Estimates for ideal, clean interfaces

## P63/mmc Tm(10-11) on P6/mmm TaB2(10-11)
ML-predicted r²SCAN+rVV10 results
work of separation: 3.5 J/m²